# ML estimates for known or invented materials

ML-r²SCAN+rVV10 run on Hf (0001)/Ti5Te4 (100) interface, coincidence cell 3 finished: contact potential = 0.79 eV
ML-r²SCAN+rVV10 run on P4/nmm ZrSiS(001) on Pm-3m Po(100) finished: contact potential = 0.28 eV
ML-r²SCAN+rVV10 run on Ti3Al (0001)/Os (0001) interface finished: contact potential = -1.09 eV
ML-r²SCAN+rVV10 run on Pm-3m NiAl(110) on Pm-3m CuAu3(100) finished: contact potential = -0.11 eV
ML-r²SCAN+rVV10 run on Fm-3m Au(111) on P-3m1 ZrTe2(0001) finished: contact potential = 0.25 eV
ML-r²SCAN+rVV10 run on Pm-3m FeNi3(110) on Pm-3m BaMoO3(111) finished: contact potential = 0.28 eV
ML-r²SCAN+rVV10 run on RuO2 (100)/Zr (0001) interface, coincidence cell 3 finished: contact potential = 1.34 eV
ML-r²SCAN+rVV10 run on Mo2N (100)/Mo3B2 (100) interface, coincidence cell 2 finished: contact potential = -0.26 eV